Within ML-r2SCAN, Ni2VP in Fm-3m, #225 is found to have a predicted band gap of 0.00 eV. Within ML-r2SCAN with hybrid band edges, La0.9Lu0.1O0.91N0.39 deposited on Si (remark: a learned potential made the glass; this method failed a lab check) is found to have a CBO (La0.9Lu0.1O0.91N0.39 relative to Si) of 0.76 eV. Within ML-r2SCAN with HSE06 band edges, YIr2 on 6H-SiC(000-1) (remark: this method failed a lab check) is found to have a φBn of 0.99 eV. a stack with a mixed oxide of carbon (75%) and bismuth (25%) between amorphous SiO2 and amorphous HfO2 was studied in ML-r2SCAN (remark: a learned potential made the glass; this method failed a lab check; the HfO2 is largely crystalline), where its gate threshold voltage shift equals -0.773 V.